Surrogate-model predictions

ML-estimated DFT-HSE06 run on 4H-SiC [P63mc], vacancy of C next to interstitial F finished: pairing energy (Va_C[2+] + Fᵢ[−] ⇌ (Va_C-Fᵢ)[+], energy released on pairing) = 2.82 eV